| Crystal | Space group | Functional | Hole mass [m_e] |
|---|---|---|---|
| DyYF6 (dysprosium yttrium fluoride) | P321, no. 150 | ML-r2SCAN meta-GGA | 5.5 |